# Values estimated by a neural network for materials that may not exist

Calculations on NiSb2 on AlAs(110) with ML-r²SCAN yield an interface energy of 0.97 J/m². Calculations on non-crystalline Si26.2Ti11.2O37.5N25 with ML-r²SCAN (remark: a learned potential made the glass) yield a formation energy of -2.12 eV/atom. With ML-r²SCAN, we obtain for Mg21Al2Hg8S32 (space group P-1) an electronic permittivity by r2SCAN of 4.91. With an ML model of a dielectric-dependent hybrid with spin–orbit coupling, we obtain for the BaSnO3/BiSc0.75Al0.25O3 heterojunction (substrate: Sr0.5Ca0.5Zr0.75Ti0.25O3(001)) (remark: this method failed a lab check) a hole barrier from the first layer into the second of -1.51 eV. With ML-r²SCAN, we obtain for CuNi2Sn7V2Zr3 (space group #123) a predicted band gap of 0.00 eV. With ML-r²SCAN, we obtain for the calcium stannate (11-26) surface (space group #167) a surface energy of 1.50 J/m2. With ML-r²SCAN, we obtain for a-SiO2/a-HfO2 (oxide layer: 75% La + 25% Ta) (remark: a learned potential made the glass; this method failed a lab check; the HfO2 is largely crystalline) a threshold shift of -0.501 V. Calculations on the (01-18) surface of Sc3Y5N8 (space group R-3m) with ML-RPBE yield an adsorption energy of O by RPBE of 0.37 eV. Calculations on the neutral V_S defect in NiAs-type titanium monosulfide (under sulfur-rich conditions) with ML-r²SCAN yield a formation energy of 4.38 eV. With ML-r2SCAN+rVV10, we obtain for Be(0001) bonded to matlockite-type LaOBr(001) (remark: this method failed a lab check) a work of separation of 0.20 J/m². With ML-r2SCAN+rVV10, we obtain for non-crystalline Sc23.9Hf16.6O40.5N19 (remark: a learned potential made the glass) a formation energy of -3.09 eV/atom. Calculations on Be13Sc (space group #226) with ML-r²SCAN yield a plasma frequency of 4.22 eV. With ML-HSE06 with spin–orbit coupling, we obtain for Al0.125Ga0.875P0.6875Sb0.3125/AlAs0.875Sb0.125 on In0.84Al0.16As(001) (remark: this method failed a lab check) a hole barrier from the first layer into the second of 0.47 eV. With ML-HSE, we obtain for the Co_Sn defect in AlAsO6Sn (space group #163) (remark: further charges may be stable) a transition level above valence band (0/-1) of 1.30 eV. With ML-HSE06 with spin–orbit coupling, we obtain for the GaSb0.9375As0.0625/CdSe0.375S0.625 heterojunction (substrate: InAs(110)) (remark: this method failed a lab check) a hole barrier from the first layer into the second of 1.70 eV. Calculations on Fm-3m Al(100) on Pnma MgB4(100) with ML-r2SCAN+rVV10 with HSE06 band edges (remark: this method failed a lab check) yield an electron barrier of 1.03 eV. Calculations on sulfuryl fluoride (space group #92) with ML-r²SCAN (remark: without LO-TO splitting) yield a highest zone-center phonon of 1334 cm-1. With ML-HSE, we obtain for K2LiS4V (space group #70) an electronic permittivity of 3.79. With ML-r2SCAN+rVV10 with HSE06 band edges, we obtain for Bi(0001) bonded to ilmenite-type MgTiO3(10−14) an electron barrier of 1.21 eV. Calculations on CaMg15Si8 (space group #160) with ML-r²SCAN yield a bulk modulus of 55 GPa. With ML-r²SCAN, we obtain for Ca3GeO6S (space group #148) a mean lattice thermal conductivity with one isotope of each element at 300 K by the Boltzmann equation in r2SCAN of 2.77 W/(m K). With ML-r²SCAN, we obtain for the bismuth orthoborate (110) surface (space group #198) (from the bulk band edges) an ionization potential of 6.38 eV. With ML-r2SCAN+rVV10, we obtain for P4/nmm LaOF(101) on P63mc BeO(0001)B, fit 2 (remark: this method failed a lab check) a work of separation of 1.49 J/m². Calculations on amorphous Zr76Co24 oxynitride with 45% N with ML-r2SCAN+rVV10 (remark: a learned potential made the glass) yield a Young's modulus of 143 GPa. With ML-r²SCAN, we obtain for the SiSn2Ti2 (001) surface (space group #67) a work function of 4.62 eV. Calculations on GeNiZr4 (space group #97) with ML-r²SCAN yield a plasma frequency of 2.79 eV. With ML-PBEsol with spin–orbit coupling, we obtain for N2TaTm (space group #26) a resistivity at 300 K of 44.3 μΩ cm. Calculations on C18H26 (space group #2) (temperature: 300) with ML-r2SCAN+rVV10 yield a mean lattice thermal conductivity with one isotope of each element at 300 K by the Boltzmann equation in r2SCAN of 1.97 W/(m K). With ML-GGA-PBEsol, we obtain for LaPr4Zn (space group #164) (remark: 4f levels left out) a predicted band gap of 0.00 eV. With ML-r2SCAN, quasi-harmonic to first order, we obtain for Y2Rh5B4 (space group P4/m) a mean linear thermal expansion at 300 K by r2SCAN of 7.9 10⁻⁶/K. With ML-r²SCAN, we obtain for crystalline MoNbN2/amorphous HfSiO4, with 2 interfacial O atoms per nm² (remark: a learned potential made the glass; this method failed a lab check) an effective work function of 4.78 eV. Calculations on the BeFeSi (111) surface (space group #129) with ML-r²SCAN yield a surface energy of 1.82 J/m2.